Machine-learning estimates, not calculations

Within surrogate r2SCAN+rVV10, the CsCl-type SmRh (100)/rhombohedral KHoS2 (10-14) interface (remark: this method failed a lab check: work of separation) is found to have a work of separation of 1.6 J/m².
Within surrogate r2SCAN+rVV10, the AlB2-type ThNi2 (0001)/tetragonal MnPd (110) interface is found to have a work of separation of 3.9 J/m².
Within surrogate r2SCAN+rVV10, the hexagonal FeSn (0001)/MoSi2-type TaNi2 (110) interface is found to have a work of separation of 4 J/m².
Within surrogate r2SCAN+rVV10, the cubic Fe4N (100)/fcc Al (100) interface is found to have a work of separation of 4.1 J/m².
the monoclinic Cu2GeS3 (010)/rhombohedral SnSb2Te4 (0001) interface was studied in surrogate r2SCAN+rVV10, where its work of separation equals 0.3 J/m².
R32 Ni3S2(10-11) on Fm-3m CaF2(111) was studied in surrogate r2SCAN+rVV10 (remark: this method failed a lab check: work of separation), where its work of separation equals 0.3 J/m².
Within surrogate r2SCAN+rVV10, Fd-3m TiW(100) [bcc (100)] on P6/mmm HfB2(10-11) is found to have a work of separation of 4.1 J/m².
Within surrogate r2SCAN+rVV10, the post-perovskite CaPtO3 (010)/tetragonal TeO2 (100) interface is found to have a work of separation of 2.3 J/m².
Within surrogate r2SCAN+rVV10, the tetragonal WSi2 (001)/cubic ScS (100) interface is found to have a work of separation of 1.9 J/m².
the tetragonal Zr2Ni (211)/MAX-phase Ti2GaN (0001) interface was studied in surrogate r2SCAN+rVV10, where its work of separation equals 4.1 J/m².
Within surrogate r2SCAN+rVV10, Zr (0001) on top of Ni2Si (101) (remark: this method has passed no lab check, and failed one on pairs that react) is found to have a work of separation of 4.4 J/m².
Within surrogate r2SCAN+rVV10, the tetragonal VNi3 (112)/rhombohedral RbNdO2 (10-14) interface (remark: this method failed a lab check: work of separation) is found to have a work of separation of 1.2 J/m².
P63mc Ru7B3(0001) on I41/amd YVO4(100) was studied in surrogate r2SCAN+rVV10 (remark: this method failed a lab check: work of separation), where its work of separation equals 1.4 J/m².
Within surrogate r2SCAN+rVV10, the rhombohedral KNdS2 (10-14)/cubic InP (100) interface is found to have a work of separation of 0.8 J/m².
the B2 ErMg (110)/zinc-blende ZnTe (110) interface was studied in surrogate r2SCAN+rVV10 (remark: this method failed a lab check: work of separation), where its work of separation equals 1.6 J/m².
Within surrogate r2SCAN+rVV10, Pnnm PtGe2(110) on Pm-3m YPd3(100) is found to have a work of separation of 3.2 J/m².
Within surrogate r2SCAN+rVV10, the orthorhombic LaYO3 (100)/tetragonal AlInAs2 (100) [zincblende (110)] interface is found to have a work of separation of 2 J/m².
Within surrogate r2SCAN+rVV10, the hexagonal Ru (10-11)/hexagonal Be (10-10) interface is found to have a work of separation of 5 J/m².
the TiSi2 (010) (Cmcm)/fcc Pt (111) interface was studied in surrogate r2SCAN+rVV10, where its work of separation equals 4.8 J/m².
Within surrogate r2SCAN+rVV10, the fcc Ac (111)/trigonal TiTe2 (0001) interface is found to have a work of separation of 1.6 J/m².
Within surrogate r2SCAN+rVV10, the cubic TiC (100)/tetragonal Hf2Si (001) interface is found to have a work of separation of 3.5 J/m².
Within surrogate r2SCAN+rVV10, the hexagonal Hf5Ge3 (10-10)/rhombohedral KErTe2 (10-14) interface (remark: this method failed a lab check: work of separation) is found to have a work of separation of 1.6 J/m².
the cubic MgAg (100)/orthorhombic PbZrO3 (001) interface was studied in surrogate r2SCAN+rVV10 (remark: this method failed a lab check: work of separation), where its work of separation equals 1.1 J/m².
the rock-salt ThP (100)/tetragonal InGaSb2 (001) [zincblende (100)] interface was studied in surrogate r2SCAN+rVV10 (remark: this method failed a lab check: work of separation), where its work of separation equals 1.1 J/m².
Pnma Co2Si(100) on P6/mmm BaAg5(10-10) was studied in surrogate r2SCAN+rVV10, where its work of separation equals 2.5 J/m².
Within surrogate r2SCAN+rVV10, Fm-3m ThSe(100) on P63/mmc MoSe2(0001) (remark: this method failed a lab check: work of separation) is found to have a work of separation of 0.5 J/m².
the C15 PrMg2 (111)/cubic Ti2C (111) interface was studied in surrogate r2SCAN+rVV10, where its work of separation equals 3 J/m².
Within surrogate r2SCAN+rVV10, Os(0001) on Zr-ended ZrB2(0001) (aluminium diboride structure) (remark: this method has passed no lab check, and failed one on pairs that react) is found to have a work of separation of 5.6 J/m².
Within surrogate r2SCAN+rVV10, the cubic InAs (110)/vacancy-ordered double perovskite Cs2ZrCl6 (110) interface is found to have a work of separation of 0.2 J/m².
the tetragonal Ta2Se (001)/orthorhombic BaBr2 (101) interface was studied in surrogate r2SCAN+rVV10 (remark: this method failed a lab check: work of separation), where its work of separation equals 0.3 J/m².
the bcc Mo (110)/orthorhombic Ta3N5 (110) interface was studied in surrogate r2SCAN+rVV10 (remark: this method failed a lab check: work of separation), where its work of separation equals 2.9 J/m².
Within surrogate r2SCAN+rVV10, Pa-3 RuS2(100) on Pnma CaTiO3(010) is found to have a work of separation of 0.8 J/m².